Estimated by a model fitted to DFT

Q: What does estimated r²SCAN+rVV10 give for rhombohedral Y2C(10-14) on top of hexagonal VP(10-10)?
A: The ideal work of separation is 2.1 J/m^2.

Task: estimate the estimated r²SCAN+rVV10 result for cubic Mg2Si(110) on top of cubic Cu3NbSe4(110).
Answer: ideal work of separation 0.94 J/m^2

Task: estimate the estimated r²SCAN+rVV10 result for Mg(0001) on a NiGe(111) substrate (remark: this method has passed no lab check, and failed one on pairs that react).
Answer: ideal work of separation 1.77 J/m^2

Q: What does estimated r²SCAN+rVV10 give for hexagonal close-packed Os(0001) on top of rhombohedral RbTmS2(0001) (remark: this method failed a lab check: work of separation)?
A: The ideal work of separation is 0.41 J/m^2.

Task: estimate the estimated r²SCAN+rVV10 result for orthorhombic FeAl3Si2(001) on top of orthorhombic SrSnO3(101) (remark: this method failed a lab check: work of separation).
Answer: ideal work of separation 2.68 J/m^2

Q: What does estimated r²SCAN+rVV10 give for tetragonal AgAlS2(101) on top of orthorhombic LaInO3(001)?
A: The ideal work of separation is 1.72 J/m^2.

Q: What does estimated r²SCAN+rVV10 give for Zn(0001) on a SrMoO4(112) substrate (remark: this method failed a lab check: a work of adhesion's change between two substrates)?
A: The ideal work of separation is 0.43 J/m^2.

Q: What does estimated r²SCAN+rVV10 give for fluorite-type PtIn2(111) on top of chalcopyrite MgGeP2(110) (remark: this method failed a lab check: work of separation)?
A: The ideal work of separation is 1.13 J/m^2.